Machine-learning estimates, not calculations

- Ce(001) coating on PdSi(111) (MnP structure): ML-r2SCAN+rVV10 (remark: this method has passed no lab check, and failed one on pairs that react) work of separation W<sub>sep</sub> 3 J/m^2
- Cr(110) on TiSi(001) (FeB structure): ML-r2SCAN+rVV10 (remark: this method has passed no lab check, and failed one on pairs that react) work of separation W<sub>sep</sub> 3.6 J/m^2
- Pnma Cr<sub>3</sub>C<sub>2</sub>(001)/Fd-3m ZrMo<sub>2</sub>(100): ML-r2SCAN+rVV10 work of separation W<sub>sep</sub> 5.3 J/m^2
- Pm-3m TlBr(110)/Pnma NaMgF<sub>3</sub>(010): ML-r2SCAN+rVV10 work of separation W<sub>sep</sub> 0.3 J/m^2